Machine-learning estimates, not calculations

ML-predicted r²SCAN+rVV10 predicts that a film of La (0001) [P6₃/mmc] on MoC (112̄0) [P6̄m2] has an interfacial work of separation of 3.25 J/m².
ML-predicted r²SCAN+rVV10 predicts that Pm-3m FeNi3(111) on Fddd TiGe2(010) has an interfacial work of separation of 3.41 J/m².
ML-predicted r²SCAN+rVV10 predicts that R-3c Ti2O3(11-20) on I4/mmm SrGa4(101) has an interfacial work of separation of 1.05 J/m².
ML-predicted r²SCAN+rVV10 gives P213 RhSi(111) on P-3m1 TiTe2(0001) an interfacial work of separation of 1.66 J/m².
ML-predicted r²SCAN+rVV10 predicts that a film of TiN (100) [Fm3̄m] on Bi₂Se₃ (0001) [R3̄m] (remark: this method failed a lab check: work of separation) has an interfacial work of separation of 0.65 J/m².
ML-predicted r²SCAN+rVV10 gives a film of PtTe (0001) [R3̄m] on LaRh (001) [Cmcm] an interfacial work of separation of 1.67 J/m².
ML-predicted r²SCAN+rVV10 gives Pm-3m CsAu(110) on P3121 BaZnO2(10-12) an interfacial work of separation of 0.77 J/m².
ML-predicted r²SCAN+rVV10 predicts that a film of TiAl₃ (112) [I4/mmm] on Ti₂InN (0001) [P6₃/mmc] has an interfacial work of separation of 4.01 J/m².
ML-predicted r²SCAN+rVV10 predicts that a film of V₂AlC (0001) [P6₃/mmc] on GaSe (0001) [P6₃/mmc] (remark: this method failed a lab check: work of separation) has an interfacial work of separation of 1.44 J/m².
ML-predicted r²SCAN+rVV10 predicts that a film of SrSnO₃ (001) [Pnma] on Na₂S (110) [Fm3̄m] has an interfacial work of separation of 0.93 J/m².
ML-predicted r²SCAN+rVV10 predicts that P4/mmm NbIr(110) on R-3m NaYS2(0001) (remark: this method failed a lab check: work of separation) has an interfacial work of separation of 0.6 J/m².
ML-predicted r²SCAN+rVV10 predicts that a film of PtP₂ (110) [Pa3̄] on MgWO₄ (010) [P2/c] has an interfacial work of separation of 0.41 J/m².
ML-predicted r²SCAN+rVV10 predicts that a film of PdCu₃ (110) [Pm3̄m] on SrZrO₃ (110) [Pm3̄m] (remark: this method failed a lab check: work of separation) has an interfacial work of separation of 1.28 J/m².
ML-predicted r²SCAN+rVV10 gives Pnma PdGe(011) on P4/nmm BaZrN2(001) (remark: this method failed a lab check: work of separation) an interfacial work of separation of 0.98 J/m².
ML-predicted r²SCAN+rVV10 gives a film of MgAu (110) [Pm3̄m] on FeSn (0001) [P6/mmm] an interfacial work of separation of 2.32 J/m².
ML-predicted r²SCAN+rVV10 predicts that a film of TaN (100) [Fm3̄m] on NaLuS₂ (101̄4) [R3̄m] (remark: this method failed a lab check: work of separation) has an interfacial work of separation of 0.92 J/m².
ML-predicted r²SCAN+rVV10 gives a Zn (0001)/delafossite-type PtCoO₂ (011̄2) stack (remark: this method has passed no lab check, and failed one on pairs that react) an interfacial work of separation of 1.49 J/m².
ML-predicted r²SCAN+rVV10 gives a film of TiRe (100) [Pm3̄m] on YB₄ (001) [P4/mbm] an interfacial work of separation of 5.82 J/m².
ML-predicted r²SCAN+rVV10 predicts that a film of HfGeO₄ (001) [I4₁/a] on Ca₄Sb₂O (001) [I4/mmm] has an interfacial work of separation of 0.68 J/m².
ML-predicted r²SCAN+rVV10 gives a film of Cu (110) [Fm3̄m] on TaAs (103) [I4₁md] an interfacial work of separation of 2.36 J/m².
ML-predicted r²SCAN+rVV10 predicts that a film of MoSi₂ (001) [I4/mmm] on Ca₃SnO (100) [Pm3̄m] (remark: this method failed a lab check: work of separation) has an interfacial work of separation of 1.44 J/m².
ML-predicted r²SCAN+rVV10 gives I-42d CuBSe2(101) on Pnma CaSnO3(001) an interfacial work of separation of 1.32 J/m².
ML-predicted r²SCAN+rVV10 predicts that a film of WSi₂ (001) [I4/mmm] on SrNb₄O₆ (001) [P4/mmm] has an interfacial work of separation of 1.32 J/m².
ML-predicted r²SCAN+rVV10 predicts that a film of TbZn (110) [Pm3̄m] on Ta₂Te₃ (201̄) [C2/m] has an interfacial work of separation of 1.41 J/m².